ML-r2SCANh gives AuYO2F2 (space group Pc, monoclinic) an estimated band gap of 3.31 eV.
ML-r2SCANh predicts that LiCaMg4Cr4Ge5O24As (space group I-4c2, tetragonal) has an estimated band gap of 4.19 eV.
ML-r2SCAN+rVV10 gives V2Te9 (space group C2/c) an estimated band gap of 0.53 eV.
ML-r2SCAN+rVV10 gives Cs9AsTe3 (space group Pm-3m) an estimated band gap of 0.80 eV.